Surrogate-model predictions

c-BN, In on B's site next to Nb on B's site by ML-estimated HSE06 (remark: shallow levels aren't counted) → energy of the -1/-2 transition above the valence band top 5.57 eV
wurtzite GaN, C at a N site paired with Zr in place of one Ga atom by surrogate HSE06 → binding energy (positive if they attract) (C_N(0) + Zr_Ga(+1) → C_N–Zr_Ga(+1)) 0.04 eV
rutile SnO2, Cl substituting for O and an extra C atom between lattice sites side by side by ML-HSE06 (remark: shallow levels aren't counted) → transition level above valence band (+3/+1) 2.08 eV
Hf0.5Zr0.5O2 in hafnia's polar orthorhombic form, with Hf and Zr in alternate (001) planes, nearest-neighbour configuration of one Al atom in place of a host Zr atom and As substituting for Hf by estimated HSE06 → binding energy of the neutral pair 3.2 eV
zinc-blende GaP, complex of Ca replacing a Ga atom and interstitial Fe by ML-HSE06 (remark: shallow levels aren't counted) → ε(0/-1) measured down from the conduction band edge 0.68 eV
germanium, first-neighbour pair formed by the P-on-Ge substitution and an interstitial Fe atom by ML-HSE06 → binding energy for P_Ge(+1) + Fe_i(0) → P_Ge–Fe_i(+1) 0.06 eV
bixbyite Y2O3, Zn_Y substitutional defect in the first coordination shell of substitutional Ge on the Y site by estimated HSE06 → binding energy (attraction positive) for Ge_Y(-2) + Zn_Y(-1) → Ge_Y–Zn_Y(-3) -0.02 eV
monoclinic HfO2, interstitial Co beside Fe substituting for Hf by ML-HSE06 (remark: shallow levels aren't counted) → 0/-1 ionization level above the VBM 3.44 eV
monoclinic ZrO2 (P21/c), Cl on O's site next to Nb on Zr's site by surrogate HSE06 → binding energy (positive if they attract) (Cl_O(+1) + Nb_Zr(+1) → Cl_O–Nb_Zr(+2)) -0.09 eV
wurtzite ZnO, Ba(i) in the +2 charge state by surrogate r2SCAN → migration barrier 0.73 eV
Si-I, nearest-neighbor pair of a carbon interstitial and a missing silicon atom by ML-estimated HSE06 (remark: shallow levels aren't counted) → thermodynamic charge transition level (+1/0) from the valence band 0.27 eV
zinc-blende GaSb, Pd interstitial [0] by ML-r2SCAN → energy barrier for diffusion (excluding formation) 0.37 eV
tetragonal SrTiO3, single Si atom replacing Sr adjacent to a single Sn atom replacing Ti by estimated HSE06 → binding energy with pair and constituents neutral -0.02 eV
rutile GeO2 (P42/mnm), one F atom in an interstitial position adjacent to Zn occupying one Ge site by surrogate HSE06 → binding energy (positive if they attract) (Zn_Ge(-2) + F_i(-1) → Zn_Ge–F_i(-3)) -0.52 eV
β-Si3N4, complex of the Li_Si substitutional defect and a vacant Si site at nearest-neighbour separation by ML-predicted HSE06 → association energy for Li_Si(-1) + v_Si(-1) → Li_Si–v_Si(-2) 1.22 eV
α-quartz SiO2, Be on Si's site next to F on O's site by estimated HSE06 → charge-neutral pair binding energy 6.35 eV
fluorite CaF2, nearest-neighbor pair of copper on the calcium site and a carbon atom occupying a fluorine site by ML-HSE06 (remark: shallow levels aren't counted) → ε(-2/-3) referenced to the valence band edge 7.21 eV
wurtzite AlN, 1NN complex of a single Fe interstitial with the In-on-Al substitution by estimated HSE06 → binding energy at E_F = mid-gap 0.05 eV
corundum (Al2O3), Li replacing an Al atom beside a C atom occupying an O site by ML-HSE06 (remark: shallow levels aren't counted) → +6/+5 level, VBM-referenced 0.05 eV
4H-SiC (P63mc), Al on C's site next to Mg on Si's site by ML-estimated HSE06 (remark: shallow levels aren't counted) → ε(+3/+2) referenced to the valence band edge 0.09 eV
monoclinic Ga2O3, 1NN complex of the O interstitial with C on the O sublattice by ML-estimated HSE06 → energy gain upon C_O(+4) + O_i(0) → C_O–O_i(+4) 2.53 eV
zinc-blende InP, F_i defect paired with O at an interstitial site at nearest-neighbour distance by ML-HSE06 → binding energy at E_F = the conduction band's bottom 0.39 eV
anatase TiO2 (I41/amd), Al_Ti-B_Ti pair by ML-estimated HSE06 → binding energy in the neutral charge state 0.93 eV
zinc-blende AlAs (F-43m), molybdenum replacing an aluminum atom next to an extra, interstitial hydrogen atom by estimated HSE06 (remark: shallow levels aren't counted) → transition level above valence band (+2/+1) 0.25 eV